Machine-learning estimates for known or invented materials (not simulated directly):

crystal	space group	system	theory	electron band mass [m_e]
Ti₂K₅F₁₃	P1, triclinic	-	ML-r2SCAN	48
C₆H₁₅Cl₃O₉	Cm, monoclinic	-	ML-r²SCAN+rVV10	4.8
GaLiSeS	C2/m, monoclinic	carriers: electrons	ML-HSE06 with spin-orbit coupling where it matters, over all directions	0.33
ZrInSbO₆	P6₃22, hexagonal	-	ML-r²SCAN+rVV10	0.38